Provenance: each value below was estimated by a machine-learned model emulating the named method, and none was calculated or measured. Some random noise has been added.

Entry for Se on a host lattice site sitting between the ZrGe$_{2}$ (C49) film and the SiGe(001) surface (remark: an idealized interface): ML-estimated r²SCAN best-site segregation energy = -1.1 eV.
ML-estimated HSE06 Eb for neutral defects (energy released on pairing) for the complex formed by an As-on-O substitution and a Sn-on-In substitution (AsO–SnIn) in bixbyite In₂O₃: 0.8 eV.
System: an extra Co atom between lattice sites at the interface of In on Ge(110) (remark: an idealized interface); functional: ML-estimated r²SCAN; segregation energy (final minus initial energy as the dopant leaves the semiconductor interior for the best interface site): -2.5 eV.
With ML-estimated r²SCAN, the segregation energy (dopant energy at the best interface site minus that inside the semiconductor) for substitutional N on the Si site where Ti$_{3}$Rh$_{5}$ meets Si(111) (remark: an idealized interface) is -1.8 eV.
[ML-estimated HSE06] The pairing energy (neutral defects, isolated defects minus complex) for a Ru-on-Ge substitution paired with H in an interstitial position in zinc-blende Si$_{0.5}$Ge$_{0.5}$ (F$\bar{4}$3m, #216, ordered alloy structure) is 2.08 eV.
Property: E_b (neutral defects, positive = bound); system: the Y_Si-Pd_i complex in beta-trisilicon tetranitride; ML-estimated HSE06 value: 4.4 eV.
Next is an interface holding 2.3 atoms of O per square nanometre between Ag(001) and cubic perovskite-type SrMoO$_{3}$(110) (remark: not checked against measurements), where ML-estimated r²SCAN puts the impurity-modified work of separation at 0.4 J/m^2.
For a cluster of two Be substituted next to a vacancy in diamond cubic silicon (Fd-3m, #227) with one Zn atom in an interstitial position attached, ML-estimated HSE06 gives the capture energy (drop in energy on adding one neutral interstitial to the neutral cluster) as 3.6 eV.
